Estimates, from a fitted model

Cu2PdF6 datasheet
ML-estimated volume per atom (typ.): 11.79 Å³